# Properties predicted by machine learning for known or invented materials (not simulated directly)

Formula & Symmetry & Functional & Electronic polarisability [Å³ per formula unit] \\
\hline
O$_{4}$SeTe & Cc, monoclinic & ML-HSE06 & 11.4 \\
Mg$_{14}$MnO$_{16}$V & P4/mmm, tetragonal & ML-HSE06 & 31.0 \\
CuGa$_{2}$O$_{6}$Ru & P2$_{1}$, monoclinic & ML-r2SCAN+U and HSE06 & 15.3 \\
Ag$_{2}$CaCeO$_{2}$S$_{2}$ & P2$_{1}$, monoclinic & ML-HSE06 & 23.0 \\